The numbers that follow are not calculations or measurements: all are machine-learned estimates of what the specified method would give. Some random noise has been added.

ML-predicted HSE06 puts the binding energy (neutral pair relative to its separate neutral parts, positive if bound) for P occupying one As site paired with a single Mo interstitial at nearest-neighbour distance in zinc-blende BAs at 0.6 eV.
Here the defect-pair binding energy (all species neutral, positive for attraction) for interstitial O with La at a site normally held by Sn as its nearest neighbour in litharge-type SnO is given by ML-predicted HSE06 as 0.6 eV.
The ML-predicted r2SCAN functional places the solute segregation energy (energy with the dopant at its preferred interface site less that with it in the semiconductor) for an interface between amorphous Al0.9Mg0.1O1.45 and SiGe(001) containing N on the Si sublattice (remark: an idealized interface; a learned potential made the glass) at -1.71 eV.
The complex binding energy (sum of the two neutral formation energies minus that of the neutral pair) for bulk 2H-MoS2 containing the Pt_i defect and the C-on-S substitution as nearest neighbours, according to ML-predicted HSE06, is 2.3 eV.
Note on one Ag atom in place of a host Ge atom in the first coordination shell of an interstitial Cr atom in SiGe: pairing energy (isolated neutral defects minus neutral pair, positive if bound) with ML-predicted HSE06 is 1.78 eV.
The entry for Al on the Si sublattice at the interface between amorphous Y2O3 and SiGe(001) (remark: an idealized interface; a learned potential made the glass) records the ML-predicted r2SCAN segregation energy per atom (most stable interface position minus a position inside the semiconductor) as -0.83 eV.
For an interface between Pd (fcc) and SiGe(110) containing a substitutional C atom (remark: an idealized interface), the segregation energy expected from ML-predicted r2SCAN is about -1.06 eV.
Our ML-predicted r2SCAN estimate of the relaxed work of separation (cost per unit area of detaching the film, with the impurity on the more favourable face) for the Bi(0001)/W-ended CuAl2-type W2B(001) junction incorporating 2.29 ML of F (remark: not checked against measurements) is about 0.1 J/m2.
The value we adopt for the ML-predicted r2SCAN relaxed separation energy per unit area of Pt(111) on Al2O3(11-20) (corundum structure) with an amount of Cr equivalent to 1/3 ML where the two meet (remark: not checked against measurements) is about 0.9 J/m².
The value we adopt for the ML-predicted r2SCAN segregation energy (energy change on moving the dopant from inside the semiconductor to its most stable interface site) of a single Ge atom replacing Si at the interface of Si(110) with an overlayer of Mg (remark: an idealized interface) is -0.2 eV.
The ML-predicted HSE06 number for the binding energy (neutral pair relative to its separate neutral parts, positive if bound) of one La atom in place of a host Zn atom and interstitial Cl on neighbouring sites in ZnO is about 3.1 eV.
Q: What is the ML-predicted r2SCAN interface segregation energy (lowest-energy interface site minus semiconductor bulk site) for an interstitial Cl atom at the plane of contact between Ta and SiGe(110) (remark: an idealized interface)? A: -1.7 eV.
Q: What is the ML-predicted r2SCAN relaxed interfacial work of separation for the Cr(110)/C-ended WC(0001) (tungsten carbide structure) stack with 9.6e14 N atoms per square centimetre between the layers (remark: not checked against measurements)? A: about 4.03 J/m2.
For BAs (F-43m) containing F substituting for As and interstitial Li as nearest neighbours, the ML-predicted HSE06 neutral-pair binding energy is 1.9 eV.
For a system consisting of a layer of W(110) on a substrate of aluminium diboride-type ScB2(10-11) with 2.4e14 N atoms per square centimetre sandwiched between them (remark: not checked against measurements), the ML-predicted r2SCAN work of adhesion (energy per area to part the interface into relaxed surfaces, leaving the impurity where the energy is lower) is 3.6 J/m2.
The ML-predicted r2SCAN value of the work of separation (relaxed, with the impurity staying on whichever surface gives the lower energy) for a layer of Cu(001) on a substrate of Fe2P-type Pd2Si(11-21) with 0.56 ML of B sandwiched between them (remark: not checked against measurements) is 1.9 J/m².
